Predictions of a model fitted to DFT for known or invented materials (not first-principles results):

[ML-r2SCAN] orthorhombic Ir8PtZnGa6 intermetallic (space group Pmmm, No. 47): absorptive part of the interband relative permittivity at 2 eV = 18.4
[ML-r2SCAN] monoclinic nickel sulfide Ni7S5 (space group C2/m, No. 12): absorptive part of the interband relative permittivity at 2 eV = 15.8
[ML-r2SCAN] tetragonal hafnium iridium germanide HfIr6Ge6 (space group P-4m2, No. 115): absorptive part of the interband relative permittivity at 2 eV = 16.3
[ML-r2SCAN] cubic Mg3TiIr2 intermetallic (space group Fd-3m, No. 227): absorptive part of the interband relative permittivity at 2 eV = 23.5
[ML-r2SCAN] tetragonal Sr2Al8V5In4Au2 (space group P4/mmm, No. 123): absorptive part of the interband relative permittivity at 2 eV = 22.1
[ML-r2SCAN] trigonal Y2Sc4CoRuRh2 (space group P3m1, No. 156): absorptive part of the interband relative permittivity at 2 eV = 18.1
[ML-r2SCAN] Pu2MgIn2Pt (space group Cmcm): absorptive part of the interband relative permittivity at 2 eV = 20.1
[ML-r2SCAN] orthorhombic La2AgP4Au (space group Imm2, No. 44): absorptive part of the interband relative permittivity at 2 eV = 12.2
[ML-r2SCAN] triclinic Ca2Hf2InAg3 intermetallic (space group P-1, No. 2): absorptive part of the interband relative permittivity at 2 eV = 16.0
[ML-r2SCAN] orthorhombic SrLaPt6 intermetallic (space group Amm2, No. 38): absorptive part of the interband relative permittivity at 2 eV = 22.2
[ML-r2SCAN] hexagonal CeCu2Hg3 intermetallic (space group P6/mmm, No. 191): absorptive part of the interband relative permittivity at 2 eV = 14.1
[ML-r2SCAN] hexagonal Ba3Sr2Al3Ge5Pt2 (space group P63/mmc, No. 194): absorptive part of the interband relative permittivity at 2 eV = 14.6
[ML-r2SCAN] YTmSi2Ge2Ir4 (space group P2/m): absorptive part of the interband relative permittivity at 2 eV = 13.9
[ML-r2SCAN] orthorhombic Ho2Pt2Cd3 intermetallic (space group Cmmm, No. 65): absorptive part of the interband relative permittivity at 2 eV = 15.4
[ML-r2SCAN] hexagonal AuLaNi6Nb2B2 (space group P6/mmm, No. 191): absorptive part of the interband relative permittivity at 2 eV = 24.3
[ML-r2SCAN] tetragonal Ti5Mn4Pt intermetallic (space group P4/mmm, No. 123): absorptive part of the interband relative permittivity at 2 eV = 22.0
[ML-r2SCAN] orthorhombic ScZrNi10 intermetallic (space group Pmmm, No. 47): absorptive part of the interband relative permittivity at 2 eV = 23.8
[ML-r2SCAN] rhombohedral Hf3Ta3Bi2 intermetallic (space group R32, No. 155): absorptive part of the interband relative permittivity at 2 eV = 24.5
[ML-r2SCAN] Cu5Tc4Pt (space group P4/mmm): absorptive part of the interband relative permittivity at 2 eV = 29.3
[ML-r2SCAN] cubic Lu12MgCu6 intermetallic (space group Im-3, No. 204): absorptive part of the interband relative permittivity at 2 eV = 17.0
[ML-r2SCAN] monoclinic Sr2MgAu2 intermetallic (space group C2/m, No. 12): absorptive part of the interband relative permittivity at 2 eV = 9.9
[ML-r2SCAN] trigonal Sc2Ti3Ir2PdRu (space group P3m1, No. 156): absorptive part of the interband relative permittivity at 2 eV = 21.3
[ML-r2SCAN] IrPtGe2 (space group Pmn21): absorptive part of the interband relative permittivity at 2 eV = 18.5
[ML-r2SCAN] tetragonal Sr2RuGa7 intermetallic (space group P-4m2, No. 115): absorptive part of the interband relative permittivity at 2 eV = 24.2